# Output of a DFT surrogate (not first-principles results)

crystal & symmetry & system & theory & remark & result \\
\hline
Ir(100)/1L TiS3 & - & - & ML-r²SCAN+rVV10 with HSE06 band edges & this method failed a lab check & Schottky barrier to the conduction band 0.07 eV \\
Sc2Cu8Ni2PdAu2 & P4/mmm & (1 0 3) surface plane & ML-r2SCAN meta-GGA & - & work function φ 4.35 eV \\
Ta2Ni & I4/mmm & (0 0 1) surface plane & ML-r2SCAN meta-GGA & - & γ_surf 2.60 J/m2 \\
Li2Mn2(SO4)3 & Pbcn & - & ML-r²SCAN+U & - & predicted bandgap energy 4.94 eV \\
Pm-3m YB6(111) on Fm-3m Cu(100) & - & - & ML-r²SCAN+rVV10 & this method failed a lab check & work of separation 2.37 J/m2 \\
YF3(001) covered by CuPd(110) & - & - & ML-r²SCAN+rVV10 & this method failed a lab check & work of separation 0.72 J/m2 \\
Sn2Te3 & P21/c & P_Sn & an ML model of the study of a defect (r²SCAN+rVV10, against HSE06's band edges) & further charges may be stable & ΔHf of the defect at EF = E_VBM + Eg/2 in its most favorable growth limit 0.65 eV \\
CuDy2O4 & Pnma & - & ML-r²SCAN0 & - & static relative permittivity 13.1 \\